compound & space group & case & functional & remark & (+1/0) level relative to the valence band maximum [eV] \\
\hline
orthorhombic As$_{4}$ON$_{6}$ & Pnnm & oxygen interstitial (O$_{i}$) & ML-HSE & further charges may be stable & 1.16 \\
Al2Ga2SnS7 & Pmmn & S on Al's site & ML-r²SCAN+rVV10 with HSE06 band edges & further charges may be stable & 0.80 \\
Sr3WN4 & Pmn21 & La on Sr's site & ML-r²SCAN with HSE06 band edges & further charges may be stable & 2.86 \\
RhF3 & R-3c & Cl on F's site & ML-r²SCAN with HSE06 band edges & further charges may be stable & 0.21 \\
orthorhombic Al$_{3}$ZnSiN$_{5}$ & P222$_{1}$ & silicon-on-zinc antisite defect (Si$_{Zn}$) & ML-HSE & further charges may be stable & 4.11 \\
monoclinic C$_{14}$H$_{15}$NO$_{7}$ & P2$_{1}$ & nitrogen interstitial (N$_{i}$) & ML-r²SCAN with HSE06 band edges & further charges may be stable & 1.09 \\
triclinic Al$_{3}$BiTe$_{6}$ & P-1 & vacant bismuth site (Va$_{Bi}$) & ML-r²SCAN with HSE06 band edges & further charges may be stable & 0.36 \\
trigonal K$_{2}$GeF$_{6}$ & - & sulfur on the fluorine site (S$_{F}$) & ML-HSE & further charges may be stable & 3.63 \\
monoclinic Hg$_{2}$SrO$_{2}$Cl$_{2}$ & P2$_{1}$/c & mercury-on-strontium antisite defect (Hg$_{Sr}$) & ML-r²SCAN with HSE06 band edges & further charges may be stable & 0.52 \\
orthorhombic BaSr$_{2}$C$_{2}$S$_{6}$F$_{2}$ & Cmcm & oxygen on the fluorine site (O$_{F}$) & ML-HSE & further charges may be stable & 0.37 \\
GeO2 & P3121 & Cl on O's site & ML-r²SCAN with HSE06 band edges & further charges may be stable & 4.42 \\
cubic Rh$_{3}$Pa$_{3}$Sb$_{4}$ & I-43d & tellurium interstitial defect (Te$_{i}$) & ML-DD-RSH-CAM & further charges may be stable & 0.52 \\
half-Heusler PtDySb & - & molybdenum on the antimony site (Mo$_{Sb}$) & ML-HSE & further charges may be stable; 4f levels left out & 0.01 \\
monoclinic Sc$_{2}$Ba$_{3}$As$_{4}$ & C2/c & vacant arsenic site (Va$_{As}$) & ML-DD-RSH-CAM & further charges may be stable & 1.65 \\
monoclinic Tb$_{3}$OAsTe$_{2}$ & C2/m & vacant tellurium site (Va$_{Te}$) & ML-HSE & further charges may be stable; 4f levels left out & 1.21 \\
tetragonal Zn$_{4}$Sb$_{2}$Te$_{3}$ & P-4 & antimony-on-tellurium antisite defect (Sb$_{Te}$) & ML-HSE & further charges may be stable & 0.01 \\
monoclinic NbYbSr$_{2}$O$_{6}$ & P2$_{1}$/c & zirconium on the ytterbium site (Zr$_{Yb}$) & ML-DD-RSH-CAM & further charges may be stable & 5.03 \\
HfNiSn & F-43m & Sb on Sn's site & ML-r²SCAN with HSE06 band edges & further charges may be stable & 0.47 \\
CaBa2N2 & P-3m1 & C on N's site & ML-HSE & further charges may be stable & 0.66 \\
monoclinic Cu$_{2}$BiSbS$_{4}$ & P2$_{1}$/m & lithium interstitial defect (Li$_{i}$) & ML-HSE & further charges may be stable & 1.37 \\
monoclinic CaO$_{2}$ & C2/c & fluorine on the oxygen site (F$_{O}$) & ML-r²SCAN with HSE06 band edges & further charges may be stable & 1.13 \\
monoclinic MgLiPO$_{4}$ & P2$_{1}$/c & oxygen interstitial (O$_{i}$) & ML-r²SCAN with HSE06 band edges & further charges may be stable & 1.14 \\
monoclinic VK$_{3}$O$_{3}$S & P2$_{1}$/m & barium on the potassium site (Ba$_{K}$) & ML-r²SCAN with HSE06 band edges & further charges may be stable & 3.40 \\
Ba2TiS4 & Pnma & La on Ba's site & ML-r²SCAN+rVV10 with HSE06 band edges & further charges may be stable & 2.51 \\
rock-salt MgO & - & vanadium on the magnesium site & ML-r²SCAN with HSE06 band edges & further charges may be stable & 4.26 \\
tetragonal Bi$_{2}$NdO$_{4}$Br & P4/mmm & niobium on the bismuth site (Nb$_{Bi}$) & ML-HSE & further charges may be stable; 4f levels left out & 2.14 \\
monoclinic Zr$_{8}$Sc$_{4}$CsN$_{15}$ & C2/m & vacant cesium site (Va$_{Cs}$) & ML-r²SCAN with HSE06 band edges & further charges may be stable & 0.19 \\
CdGeP2 & I-42d & In on Cd's site & ML-r²SCAN with HSE06 band edges & further charges may be stable & 1.65 \\
trigonal Y$_{2}$O$_{2}$Se & P-3m1 & vacant selenium site (Va$_{Se}$) & ML-r²SCAN with HSE06 band edges & further charges may be stable & 2.45 \\
Ba2GaNbO6 & Fm-3m & La on Ba's site & ML-HSE & further charges may be stable & 4.21 \\
C$_{24}$H$_{16}$N$_{8}$O$_{12}$ & P$\bar{1}$ & thallium substitutional on nitrogen & ML-HSE & further charges may be stable & 0.85 \\
LiCaO2 & I41/amd & La on Ca's site & ML-r²SCAN with HSE06 band edges & further charges may be stable & 3.60 \\